Q: What does ML-DFT-HSE06 give for a (001)-oriented CaScAl3O7 surface (P2_1) (from the bulk band edges)?
A: The E_vac − E_VBM is 8.30 eV.